Predictions of a model fitted to DFT for materials that may not exist (not first-principles results).

ML-r2SCAN+U run on V₃GaO₉(101̄) slab in Cc, monoclinic, from the bulk band edges finished: ionization potential = 9.45 eV
ML-DFT (r2SCAN) run on ordered Si₀.₁₈₇₅Sn₀.₆₂₅Ge₀.₁₈₇₅ in I4̄m2, tetragonal finished: estimated band gap = 0.07 eV
ML-r2SCAN+U+rVV10 run on Ni₃Fe₃MnMg₉Cl₃₂ in C2/m, monoclinic finished: E_f = -1.72 eV atom⁻¹
ML-r2SCAN with HSE06's shift run on amorphous Ag83Ca17 oxide (remark: a learned potential made the glass; this method failed a lab check) finished: estimated Tauc bandgap Eg = 1.89 eV
ML-DFT (r2SCAN) run on Mn₄MoV in F4̄3m, cubic finished: estimated band gap = 0.00 eV
ML-r2SCAN with HSE06's shift run on amorphous Hf₁₁S₂₃Si₆₆ (remark: a learned potential made the glass; this method failed a lab check) finished: estimated Tauc bandgap Eg = 1.59 eV
ML-r2SCAN+rVV10 run on Na₂KPS₄ in P4̄2₁c, tetragonal finished: valence-band hole effective mass = 1.73 m₀
ML-r2SCAN+rVV10 run on β-Ta₂N(101̄0)/trigonal La₂O₃(0001) (remark: this method failed a lab check) finished: interface separation energy = 2.20 J/m²
an ML model of a learned potential run on amorphous S₂₉Sb₁₁Se₆₀ finished: dens. = 3.85 g cm⁻³
ML-r2SCAN+rVV10 run on CuAu(101)/rock salt-structured LiF(110) (remark: this method failed a lab check) finished: work of interfacial separation per unit area = 0.52 J/m²
ML-hybrid DFT (HSE06) run on PbB4O7 in Pmn21, interstitial B (remark: further charges may be stable) finished: transition level ε(+/0) measured from the VBM = 4.03 eV
ML-hybrid DFT (HSE06) run on Ba3(PO4)2 in R-3m, (01-15) surface, from the bulk band edges finished: ionization potential = 7.30 eV
ML-DFT (r2SCAN) run on CaCuO₂(011̄2) slab in R3̄m, rhombohedral finished: ionization potential = 4.26 eV
ML-DFT (r2SCAN) run on Fe3Ga2Si4 in I4 finished: estimated band gap = 0.00 eV
ML-r2SCAN+rVV10 run on amorphous Ta53P33Al14 oxide (remark: a learned potential made the glass) finished: formation energy E_f = -2.85 eV atom⁻¹
ML-r2SCAN+rVV10 run on Ga₄Ni₈Ca₃ in P6₃mc, hexagonal finished: estimated band gap = 0.00 eV